## Y₂(AsO₄)(PO₄) (I-4m2, #119)
ML-hybrid DFT (HSE06) results
estimated band gap: 6.49 eV